## Sc₂SnS₅ in C2/m, No. 12, neutral sulfur vacancy (V_S), S-rich chemical potentials
ML-r2SCAN+rVV10 results
energy of formation: 1.63 eV

## Na₂IrN in Immm, No. 71, neutral nitrogen vacancy (V_N), N-rich chemical potentials
ML-DFT (r2SCAN) results
energy of formation: 2.93 eV

## Cu2CdSnOS3 in Cm, neutral Cu vacancy, Cu-rich
ML-DFT (r2SCAN) results
energy of formation: 0.53 eV

## Li₂HfN₂ in P6₃mc, No. 186, neutral nitrogen vacancy (V_N), N-rich chemical potentials
ML-DFT (r2SCAN) results
energy of formation: 4.52 eV

## Ca₄SnTe₂ in I4̄2d, No. 122, neutral tellurium vacancy (V_Te), Te-rich chemical potentials
ML-DFT (r2SCAN) results
energy of formation: 4.39 eV

## CaCo₂CP in Cmcm, No. 63, neutral carbon vacancy (V_C), C-rich chemical potentials
ML-DFT (r2SCAN) results
energy of formation: 0.98 eV

## PrCu₃Mn₄O₁₂ in Im3̄, No. 204, neutral oxygen vacancy (V_O), O-rich chemical potentials
ML-r2SCAN+U results
energy of formation: 3.16 eV

## ZnAl₂TiN₄ in Pc, No. 7, neutral nitrogen vacancy (V_N), N-rich chemical potentials
ML-DFT (r2SCAN) results
energy of formation: 4.61 eV